Crystal & Theory & Electron barrier [eV] \\
\hline
Zn(0001)–Ca-terminated CaSnO3(010) (orthorhombic perovskite type) interface & ML-r²SCAN+rVV10 with HSE06 band edges & 0.59 \\